Surrogate-model predictions

We ran ML-predicted r2SCAN+rVV10 on Fm-3m YH2(111) on Pnma CuSbS2(001) (remark: this method failed a lab check: work of separation) and found that its work per unit area to separate the interface into two free surfaces is 2.1 J/m².

We ran ML-predicted r2SCAN+rVV10 on Tm(0001)/NbIr(100) and found that its work per unit area to separate the interface into two free surfaces is 4.5 J/m².

When Re(10$\bar{1}$0)/PtSn(10$\bar{1}$0) is calculated with ML-predicted r2SCAN+rVV10, the work per unit area to separate the interface into two free surfaces is 2.8 J/m².

We ran ML-predicted r2SCAN+rVV10 on CuS$_{2}$(100)/Mo$_{2}$N(001) and found that its work per unit area to separate the interface into two free surfaces is 2.7 J/m².

When NbRu(111)/YTaO$_{4}$(001) is calculated with ML-predicted r2SCAN+rVV10 (remark: this method failed a lab check: work of separation), the work per unit area to separate the interface into two free surfaces is 2.3 J/m².

We ran ML-predicted r2SCAN+rVV10 on Ho(0001)/Sr$_{3}$V$_{2}$O$_{8}$(0001) (remark: this method failed a lab check: work of separation) and found that its work per unit area to separate the interface into two free surfaces is 1.3 J/m².

When CoPt(001)/TaTe$_{4}$(100) is calculated with ML-predicted r2SCAN+rVV10, the work per unit area to separate the interface into two free surfaces is 1.9 J/m².

When monoclinic MoTe$_{2}$(001)/LaNi$_{2}$(100) is calculated with ML-predicted r2SCAN+rVV10, the work per unit area to separate the interface into two free surfaces is 1.4 J/m².